Surrogate-model predictions for known or invented materials.

When a neutral O vacancy (VO) in potassium magnesium niobium oxide (K3Mg2NbO6) [No. 12] (O-rich) is calculated with ML-HSE06 hybrid DFT, the E_form is 6.50 eV. When a neutral Rh vacancy (VRh) in YMgRh intermetallic [No. 189] (Rh-rich) is calculated with ML-r2SCAN meta-GGA, the E_form is 1.90 eV. We ran ML-r2SCAN meta-GGA on a neutral N vacancy (VN) in Mg21B6N20 [No. 1] (N-rich) and found that its E_form is 2.07 eV. When a neutral Al vacancy (VAl) in barium aluminum oxide (Ba4Al4O11) [No. 65] (Al-rich) is calculated with ML-r2SCAN+U, the E_form is 10.80 eV. When a neutral O vacancy (VO) in WSr2O4S [No. 15] (O-rich) is calculated with ML-r2SCAN+U, the E_form is 5.43 eV. When a neutral B vacancy (VB) in plutonium molybdenum boride (PuMoB4) [No. 55] (B-rich) is calculated with ML-r2SCAN meta-GGA, the E_form is 2.85 eV. We ran ML-r2SCAN meta-GGA on a neutral Cu vacancy (VCu) in Eu2CuAsTe4 [No. 82] (Cu-rich) and found that its E_form is 0.39 eV. When a neutral Au vacancy in C14H12InAu5O8 [P-1] (Au-rich) is calculated with ML-r2SCAN+rVV10, the E_form is 1.36 eV.